# Estimates from a network trained on simulations for materials that may not exist

When the (10-2) surface of Mg8TiAlGa3O16 (P-1) is calculated with ML-RPBE, the adsorption energy of N by RPBE is 2.5 eV.

We ran ML-r2SCAN on a solid solution of titanium in copper at a temperature of 750 K and found that its free energy of segregation to grain boundaries is -0.4 eV.

When triclinic YTi2Co4TeW2O20 (P-1) is calculated with ML-r2SCAN+U, the bulk modulus is 141 GPa.

When bilayer RuS2Br2 (group 12) is calculated with ML-r2SCAN+rVV10 (remark: this method failed a lab check), the work of separation is 0.25 J/m².

When amorphous Si–Sr–Ta–O–N (19.6 at.% Si, 16.3 at.% Sr, 4.9 at.% Ta, 42 at.% O and 17.2 at.% N) is calculated with ML-r2SCAN (remark: a learned potential made the glass), the formation energy is -2.5 eV/atom.

We ran ML-r2SCAN on triclinic K4TiO4 (P-1) and found that its bulk modulus is 38 GPa.

When triclinic Th2FeCo2CuCl16 (P-1) is calculated with ML-r2SCAN+U+rVV10, the hole mass is 14 m_e.

We ran ML-HSE06 + SOC on GaP0.9375As0.0625/ZnTe0.1875Se0.8125, pseudomorphic on GaAs(001) (remark: this method failed a lab check) and found that its electron barrier from the first layer into the second is 0.1 eV.